Output of a DFT surrogate for materials that may not exist (not first-principles results)

Task: estimate the ML-GGA-PBEsol result for WNi2 (Immm).
Answer: shear modulus μ 118 GPa

Task: estimate the ML-r2SCAN meta-GGA result for amorphous SiO2/HfO2 with an oxide layer of 50% Ga and 50% V (remark: a learned potential made the glass; this method failed a lab check; the HfO2 is largely crystalline).
Answer: shift in threshold voltage -0.018 V

Task: estimate the ML-r2SCAN and HSE06 result for LaWBO$_6$ (P2$_1$).
Answer: high-frequency relative permittivity 3.56

Q: What does ML-r2SCAN meta-GGA give for Sr8Pt2V (Cm)?
A: The plasma frequency ω$_p$ is 1.37 eV.

Q: What does ML-r2SCAN+U give for BaY$_2$Np$_2$Co$_4$O$_{13}$ (P-1)?
A: The bulk elastic modulus is 136 GPa.

Q: What does an ML model of a dielectric-dependent hybrid+SOC give for the junction between BaZr$_x$Hf$_{1-x}$O$_3$ (x = 0.75) and Sr$_x$Pb$_{1-x}$ZrO$_3$ (x = 0.5) on Sr$_{0.5}$Pb$_{0.5}$HfO$_3$(001) (remark: this method failed a lab check)?
A: The CBM of Sr$_{0.5}$Pb$_{0.5}$ZrO$_3$ relative to BaZr$_{0.75}$Hf$_{0.25}$O$_3$ is 0.12 eV.

Task: estimate the ML-r2SCAN meta-GGA result for the (21-30) face of NiTc$_2$ (P6$_3$/mmc).
Answer: work function 4.66 eV

Task: estimate the ML-r2SCAN with HSE06 band edges result for interstitial Sb in BiSb2S5 (Ama2) (remark: further charges may be stable).
Answer: (+/0) CTL above the VBM 1.40 eV